Properties predicted by machine learning.

Q: What does ML-r²SCAN+rVV10 give for AlAsO3 [Ama2]?
A: The predicted band gap is 4.52 eV.

Task: estimate the ML-HSE06 hybrid DFT result for the point defect V(Ba) in Ba1 Cd1 Ge1 Se4 [#40] (remark: further charges may be stable).
Answer: transition level above valence band (+1/0) 0.40 eV

Q: What does ML-r²SCAN+U give for Fe2 O4 Zn1 [#62] (at T = 300 K)?
A: The isotopically pure lattice thermal conductivity is 5.2 W/(m K).

Task: estimate the ML-r²SCAN+rVV10 with HSE06 band edges result for C2/c LaNbO4(22-1) on Pm-3m BaSnO3(110), fit 2.
Answer: valence offset (film less substrate) 0.03 eV

Q: What does ML-r2SCAN meta-GGA give for the Ba1 Ga1 O3 Sc1 Sn1 Sr1(001) surface [#129]?
A: The surface energy is 0.59 J/m2.

Q: What does ML-r2SCAN meta-GGA give for MnSbS2 [R-3m]?
A: The plasma frequency is 4.85 eV.

Task: estimate the ML-r2SCAN meta-GGA result for K3 Nb2 O9 Os1 [#123] (at T = 300 K).
Answer: isotopically pure lattice thermal conductivity 8.6 W/(m K)

Q: What does ML-HSE06 hybrid DFT give for Al2 Be3 Ga4 Se4 Te8 [#2]?
A: The electronic permittivity is 7.22.

Task: estimate the ML-r²SCAN with HSE06 band edges result for the point defect V(O) in La1 O14 P5 [#15] (remark: further charges may be stable).
Answer: transition level above valence band (+1/0) 2.31 eV

Q: What does ML-r²SCAN+rVV10 give for SiC (100) (F-43m) covered by CaZrO3 (100) (remark: this method failed a lab check)?
A: The work of separation is 3.07 J/m².

Task: estimate the ML-r2SCAN meta-GGA result for Cr2 Fe1 Si2 Ti1 [#20].
Answer: mean linear thermal expansion at 300 K 8.8 ppm/K

Q: What does ML-r2SCAN meta-GGA give for Gd2O2(HfO3) [Cmcm]?
A: The bulk modulus is 145 GPa.